Surrogate-model predictions

- ordered Hf0.5Zr0.5O2 (No. 7), Ge_Hf–N_i center, ordered mixed crystal: estimated hybrid DFT (HSE06) association energy (> 0 is attractive) for Ge_Hf^× + N_i^•• → (Ge_Hf–N_i)^•• 1 eV